{"formula": "AlRhFe4", "sg": "P4/mmm", "case": "(1 1 1) surface", "xc": "ML-RPBE", "DFT-RPBE adsorption energy E_ads of N [eV]": -0.70}
{"formula": "Ga2Pt2Mg", "sg": "P-3m1", "case": "(10-11) surface", "xc": "ML-RPBE", "DFT-RPBE adsorption energy E_ads of H [eV]": -0.04}
{"formula": "ZnFe2Hf3", "sg": "P4/mmm", "case": "(1 0 3) surface", "xc": "ML-r2SCAN", "r²SCAN adsorption energy of H [eV]": -1.10}
{"formula": "Ir6RhTm5", "sg": "Cmmm", "case": "(0 1 0) surface", "xc": "ML-RPBE", "DFT-RPBE adsorption energy E_ads of H [eV]": -0.91}
{"formula": "Fe3WMo2B4", "sg": "Amm2", "case": "(122) surface", "xc": "ML-RPBE", "DFT-RPBE adsorption energy E_ads of H [eV]": -0.71}
{"formula": "zinc germanium arsenide", "sg": "I-42d", "case": "(1 1 0) surface", "xc": "ML-RPBE", "energy of adsorption of COOH (GGA-RPBE) [eV]": -0.14}
{"formula": "Ni2NbTe2", "sg": "Pnma", "case": "(0 1 0) surface", "xc": "ML-RPBE", "DFT-RPBE adsorption energy E_ads of H [eV]": 0.22}
{"formula": "CrV2B2", "sg": "P4/mbm", "case": "(3 0 1) surface", "xc": "ML-RPBE", "DFT-RPBE adsorption energy E_ads of N [eV]": -1.94}
{"formula": "Zn16IrLa2", "sg": "R3m", "case": "(11-20) surface", "xc": "an ML model of the study of adsorption in HSE06 (starting from r2SCAN's structures)", "HSE06-calculated hydrogen adsorption energy ΔE_H [eV]": -0.59}
{"formula": "Al5IrNiSr", "sg": "Imm2", "case": "(1 1 2) surface", "xc": "an ML model of the study of adsorption in HSE06 (starting from r2SCAN's structures)", "adsorption energy E_ads of HCOO calculated with the HSE06 hybrid functional [eV]": -2.91}
{"formula": "Pt4Zn3Al", "sg": "I4/mmm", "case": "(111) surface", "xc": "ML-RPBE", "DFT-RPBE adsorption energy E_ads of N [eV]": 1.13}
{"formula": "Hf2Rh6H", "sg": "Fm-3m", "case": "(111) surface", "xc": "ML-RPBE", "energy of adsorption of CO (GGA-RPBE) [eV]": -1.98}
{"formula": "VRh2Au", "sg": "P4/mmm", "case": "(110) surface", "xc": "ML-BEEF-vdW, on RPBE's structures", "E_ads(N) from BEEF-vdW [eV]": -0.74}
{"formula": "Sn3Cu2Ca2", "sg": "Cmcm", "case": "(0 1 0) surface", "xc": "ML-BEEF-vdW, on RPBE's structures", "E_ads(H) from BEEF-vdW [eV]": 0.02}
{"formula": "Lu2Y2Ge3", "sg": "I213", "case": "(100) surface", "xc": "ML-RPBE", "DFT-RPBE adsorption energy E_ads of H [eV]": -0.70}
{"formula": "Au4YK", "sg": "P6/mmm", "case": "(30-31) surface", "xc": "ML-RPBE", "DFT-RPBE adsorption energy E_ads of H [eV]": 0.12}
{"formula": "ZrIn3F7", "sg": "P1", "case": "(0 1 -1) surface", "xc": "an ML model of the study of adsorption in HSE06+D4 (starting from r2SCAN's structures)", "CH3 adsorption energy (HSE06+D4) [eV]": 1.42}
{"formula": "Hf2Mn3Al", "sg": "P63/mmc", "case": "(10-10) surface", "xc": "ML-RPBE", "DFT-RPBE adsorption energy E_ads of O [eV]": -2.83}
{"formula": "TiZrTe3", "sg": "P2_1/m", "case": "(1 0 -1) surface", "xc": "ML-RPBE", "DFT-RPBE adsorption energy E_ads of N [eV]": 0.03}
{"formula": "Co5ZnO8", "sg": "F-43m", "case": "(1 1 1) surface", "xc": "an ML model of the study of adsorption in HSE06+D4 (starting from r2SCAN's structures)", "CO adsorption energy (HSE06+D4) [eV]": -1.70}
{"formula": "Dy5Se7", "sg": "C2/m", "case": "(1 0 -1) surface", "xc": "ML-RPBE", "DFT-RPBE adsorption energy E_ads of O [eV]": -1.01}
{"formula": "Li2Ba2Te3", "sg": "C2/m", "case": "(1 0 -1) surface", "xc": "ML-r2SCAN", "r²SCAN adsorption energy of H [eV]": 1.40}
{"formula": "RbCsTeF6", "sg": "P3m1", "case": "(01-12) surface", "xc": "ML-r2SCAN", "r²SCAN adsorption energy of O [eV]": 2.57}
{"formula": "Pr2Fe12P7", "sg": "P-6", "case": "(12-31) surface", "xc": "an ML model of the study of adsorption in HSE06+D4 (starting from r2SCAN's structures)", "HSE06-D4 Ead of H [eV]": -1.10}